# Predictions of a model fitted to DFT

- AgDySb2 (P4/nmm): ML-DFT (r2SCAN) interband ε2 (1.5 eV) 15
- ZrTiCu (P4/mmm): ML-DFT (r2SCAN) interband ε2 (1.5 eV) 32
- SbAlFe (Pm): ML-DFT (r2SCAN) interband ε2 (1.5 eV) 22
- Y4As3Cu (Pmm2): ML-DFT (r2SCAN) interband ε2 (1.5 eV) 8
- ThCr2 (Cmme): ML-DFT (r2SCAN) interband ε2 (1.5 eV) 40
- Al3CrLa2 (R-3m): ML-DFT (r2SCAN) interband ε2 (1.5 eV) 33
- La3PtS2 (C2/c): ML-DFT (r2SCAN) interband ε2 (1.5 eV) 7
- Ga3Ni4YSr2 (P-4m2): ML-DFT (r2SCAN) interband ε2 (1.5 eV) 19
- ordered Ca0.5Ba0.5RhIn2 (Amm2): ML-DFT (r2SCAN) interband ε2 (1.5 eV) 19
- InGaPtTi (F-43m): ML-DFT (r2SCAN) interband ε2 (1.5 eV) 26
- Bi3La4AsS3O3 (P2_1/m): ML-DFT (r2SCAN) interband ε2 (1.5 eV) 2.5
- Zr4AlRu5 (I23): ML-DFT (r2SCAN) interband ε2 (1.5 eV) 23